Q: What does ML-r2SCAN+rVV10 give for the zinc blende-type SiC(110)/Fe(110) interface (remark: this method failed a lab check)?
A: The ideal work of separation (W_sep) is 3.8 J/m².

Task: estimate the ML-r2SCAN+rVV10 result for a-La₂O₃–Ta₂O₅–HfO₂–Bi₂O₃ (33.3 mol% La₂O₃, 23.9 mol% Ta₂O₅, 29.1 mol% HfO₂, 13.7 mol% Bi₂O₃) (remark: a learned potential made the glass).
Answer: mass density 7.7 g/cm3

Q: What does ML-r2SCAN+U+rVV10 give for CuW₂O₇ (space group P2/c, no. 13)?
A: The predicted energy gap is 1.9 eV.

Task: estimate the ML-r²SCAN result for MgSc₅InCu₅Ir₂ (space group Fm3̄m, no. 225).
Answer: plasma frequency ωp 3.6 eV

Q: What does ML-r2SCAN+rVV10 give for a (110)-oriented surface of Na₃BN₂ (space group P2₁/c, no. 14)?
A: The γ_surf is 0.7 J/m².

Q: What does ML-GGA-PBEsol give for Zr₂NiAsP (space group P6₃/mmc, no. 194)?
A: The intrinsic resistivity at 300 K is 28 micro-ohm cm.

Task: estimate the ML-r2SCAN+rVV10 result for amorphous Al75As25 oxide (remark: a learned potential made the glass).
Answer: Young's modulus E 133 GPa

Task: estimate the ML-r2SCAN+rVV10 result for KHg4As3 (space group P-3m1).
Answer: bulk modulus B0 33 GPa